Machine-learning estimates, not calculations

{"compound": "monoclinic HfO2", "system": "single La atom replacing Hf directly beside interstitial Mn", "method": "ML-estimated HSE06", "remark": "shallow levels aren't counted", "transition level below conduction band (-1/-2) [eV]": 1.04}
{"compound": "wurtzite ZnO", "space_group": "P63mc", "system": "substitutional Sn on the Zn site as a nearest neighbour of one N atom in an interstitial position", "method": "estimated HSE06", "binding energy for Sn_Zn(+2) + N_i(0) → Sn_Zn–N_i(+2) [eV]": 0.18}